Within ML-DD-RSH-CAM, Zr$_\text{Sc}$ in calcium scandium titanium oxide (CaSc$_2$TiO$_6$) (No. 146) (remark: further charges may be stable) is found to have an ε(+1/0) − E$_v$ of 4.9 eV. Si$_\text{Al}$ in barium aluminum oxide (Ba$_3$Al$_4$O$_9$) (No. 2) was studied in ML-DD-RSH-CAM (remark: further charges may be stable), where its ε(+1/0) − E$_v$ equals 6.9 eV. Ga$_\text{i}$ in calcium gallate (CaGa$_2$O$_4$) (No. 11) was studied in ML-DD-RSH-CAM (remark: further charges may be stable), where its ε(+1/0) − E$_v$ equals 6.4 eV. H$_\text{S}$ in olivine-type Ca$_2$GeS$_4$ was studied in ML-r²SCAN with HSE06 band edges (remark: further charges may be stable), where its ε(+1/0) − E$_v$ equals 2.1 eV. Within ML-HSE06, As vacancy in SiAs2Se4 (Cm) (remark: further charges may be stable) is found to have an ε(+1/0) − E$_v$ of 0.1 eV. Cl$_\text{Se}$ in mercury beryllium selenide (HgBeSe$_2$) (No. 122) was studied in ML-HSE06 (remark: further charges may be stable), where its ε(+1/0) − E$_v$ equals 1.9 eV. As on Ge's site in Ge4SeS3 (P-1) was studied in ML-r²SCAN+rVV10 with HSE06 band edges (remark: further charges may be stable), where its ε(+1/0) − E$_v$ equals 1.1 eV. Within ML-r²SCAN+rVV10 with HSE06 band edges, As$_\text{Cu}$ in rubidium sodium copper arsenide (RbNa$_2$Cu$_3$As$_2$) (No. 166) (remark: further charges may be stable) is found to have an ε(+1/0) − E$_v$ of 0.4 eV. Within ML-r²SCAN with HSE06 band edges, Eu$_\text{Mg}$ in Mg$_6$O$_5$Se (No. 12) (remark: further charges may be stable) is found to have an ε(+1/0) − E$_v$ of 2.6 eV. N on O's site in ThTi7O16 (P1) was studied in ML-HSE06 (remark: further charges may be stable), where its ε(+1/0) − E$_v$ equals 1.5 eV. Within ML-HSE06, Cr$_\text{Cu}$ in BeCu$_2$Se$_4$Si (No. 121) (remark: further charges may be stable) is found to have an ε(+1/0) − E$_v$ of 0.5 eV. Within ML-r²SCAN+rVV10 with HSE06 band edges, Se$_\text{Mn}$ in magnesium manganese selenide (MgMnSe$_2$) (No. 156) (remark: further charges may be stable) is found to have an ε(+1/0) − E$_v$ of 0.8 eV. F$_\text{O}$ in lutetium tantalate (LuTaO$_4$) (No. 14) was studied in ML-r²SCAN with HSE06 band edges (remark: further charges may be stable), where its ε(+1/0) − E$_v$ equals 4.6 eV. Within ML-HSE06, Si on Ga's site in FrGaS2 (C2/c) (remark: further charges may be stable) is found to have an ε(+1/0) − E$_v$ of 3.4 eV. Fe$_\text{Al}$ in AlFeLiNiO$_8$Sr$_2$ (No. 1) was studied in ML-r²SCAN with HSE06 band edges (remark: further charges may be stable), where its ε(+1/0) − E$_v$ equals 1.2 eV. S$_\text{N}$ in barium vanadium nitride (Ba$_2$VN$_3$) (No. 15) was studied in ML-r²SCAN with HSE06 band edges (remark: further charges may be stable), where its ε(+1/0) − E$_v$ equals 1.9 eV. Mg on Ca's site in CaSeO4 (I41/a) was studied in ML-r²SCAN with HSE06 band edges (remark: further charges may be stable), where its ε(+1/0) − E$_v$ equals 1.0 eV. Within ML-HSE06, V$_\text{O}$ in actinium manganese tin oxide (Ac$_2$MnSnO$_6$) (No. 12) (remark: further charges may be stable) is found to have an ε(+1/0) − E$_v$ of 1.5 eV. Within ML-HSE06, interstitial N in C9H6N2S (P-1) (remark: further charges may be stable) is found to have an ε(+1/0) − E$_v$ of 0.7 eV. Within ML-HSE06, F$_\text{O}$ in indium tungsten oxide (In$_6$WO$_{12}$) (No. 148) (remark: further charges may be stable) is found to have an ε(+1/0) − E$_v$ of 3.6 eV. Within ML-HSE06, Al$_\text{Ni}$ in nickel molybdenum oxide (NiMo$_2$O$_7$) (No. 4) (remark: further charges may be stable) is found to have an ε(+1/0) − E$_v$ of 3.2 eV. Within ML-HSE06, Sn$_\text{In}$ in silver indium telluride (AgInTe$_2$) (No. 122) (remark: further charges may be stable) is found to have an ε(+1/0) − E$_v$ of 0.9 eV. Within ML-r²SCAN+rVV10 with HSE06 band edges, Ba$_\text{Cs}$ in Cs$_3$Li$_2$MgPSSe (No. 31) (remark: further charges may be stable) is found to have an ε(+1/0) − E$_v$ of 2.3 eV. Tb on the Pb site in PbO (plumbous oxide) (#129) was studied in ML-r²SCAN+rVV10 with HSE06 band edges (remark: further charges may be stable; 4f levels left out), where its ε(+1/0) − E$_v$ equals 1.9 eV. Within ML-DD-RSH-CAM, P vacancy in Ba3TmAl2P9 (C2/c) (remark: further charges may be stable; 4f levels left out) is found to have an ε(+1/0) − E$_v$ of 1.6 eV. Within ML-r²SCAN+rVV10 with HSE06 band edges, Se$_\text{Zr}$ in Ba$_8$S$_{12}$Se$_4$TiZr$_3$ (No. 65) (remark: further charges may be stable) is found to have an ε(+1/0) − E$_v$ of 0.4 eV. Within ML-r²SCAN with HSE06 band edges, H$_\text{i}$ in magnesium fluoride (MgF$_2$) (No. 136) (remark: further charges may be stable) is found to have an ε(+1/0) − E$_v$ of 6.6 eV. Within ML-DD-RSH-CAM, In$_\text{Cd}$ in mercury cadmium selenide (HgCd$_2$Se$_3$) (No. 9) (remark: further charges may be stable) is found to have an ε(+1/0) − E$_v$ of 1.3 eV. La on Sr's site in Sr5W2N7 (P-1) was studied in ML-HSE06 (remark: further charges may be stable), where its ε(+1/0) − E$_v$ equals 2.0 eV. Sb on Te's site in CsAg5Te3 (P42/mnm) was studied in ML-HSE06 (remark: further charges may be stable), where its ε(+1/0) − E$_v$ equals 0.0 eV. Within ML-r²SCAN with HSE06 band edges, O vacancy in LiScO2 (P63/mmc) (remark: further charges may be stable) is found to have an ε(+1/0) − E$_v$ of 4.1 eV. Within ML-r²SCAN+rVV10 with HSE06 band edges, H$_\text{i}$ in sodium selenide (Na$_2$Se) (No. 225) (remark: further charges may be stable) is found to have an ε(+1/0) − E$_v$ of 1.7 eV.